Estimates, from a fitted model

For each compound: ML-estimated lattice constant a [Å]; ML-estimated total thermal conductivity [W/(m K)]; ML-estimated formation enthalpy per atom [eV per atom]
LaGaNi6Ge5 (P6/mmm, hexagonal) is 6.04, 16.8, -0.47
Sc6Co2O (P-3m1, trigonal) is 7.4, 2.73, -0.9
NiSb4Ag3 (P63mc, hexagonal) is 5.16, 17.9, -0.05
Se8Ta6Y (R-3, rhombohedral) is 8.6, 1.65, -1.0
Dy2Hf3Si4 (P41212) is 6.6, 12.7, -0.9
ScCo2SbO6 (R3, rhombohedral) is 5.23, 5.5, -2.1
RbCdH3 (P63mc, hexagonal) is 5.04, 2.03, -0.13
EuSi2Ga2 (I4/mmm, tetragonal) is 4.19, 14.0, -0.45
LiScTe2 (R-3m, rhombohedral) is 4.15, 1.66, -1.4
Dy4IrMg (F-43m, cubic) is 14.0, 0.93, -0.44
NbSnPt (F-43m, cubic) is 6.25, 5.7, -0.48
AlIrOs2 (Fm-3m, cubic) is 5.10, 27.6, -0.31
Ce2Mo (P63/mmc, hexagonal) is 7.8, 9.2, -0.01
BaGe3Ni (I4mm) is 4.46, 27.2, -0.50
LuNi0.7Mn0.3O3 (P63cm, hexagonal) is 6.9, 2.83, -2.7
SmTi11V (I4/mmm, tetragonal) is 9.0, 4.95, 0.00
huntite-type HoFe3B4O12 (R32, rhombohedral) is 9.5, 5.9, -2.5
Cs2SrV3.97P0.03O12 (P4/mmm) is 8.6, 1.46, -2.6